Estimates, from a fitted model

Columns: ML-estimated fundamental gap [electron-volts]; ML-estimated formation enthalpy [eV/atom]; ML-estimated highest phonon frequency [cm⁻¹]; ML-estimated optical dielectric constant
CaEu2Se3 2.27 -2.32 179 5.6
OsSb0.98La0.02S 1.01 -0.35 418 16
RbSmSiSe4 2.60 -1.45 416 5.3
SmGaSb2O8 3.60 -2.26 810 3.8
GdNaSe2 3.02 -1.90 187 5.7
SrLi2PbSe4 1.55 -1.17 312 6.6
V2K3AsSe11 1.26 -0.71 382 6.4
KTbSI2 3.26 -1.88 256 4.1
SrGeH2S4 3.65 -0.93 1371 4.5
HgSrSe2 1.62 -1.25 183 7.2
SbAuS4 1.37 -0.12 417 9
Mg0.99Fe0.01O 5.95 -3.10 418 2.9
Mg2GeSe3.8S0.2 2.12 -1.01 357 5.8
Ta2Cs3AsSe11 1.48 -0.83 325 5.8
Tl2Sb8Se3 0.62 -0.14 190 22
Sb2S2O3 2.55 -1.00 737 5.4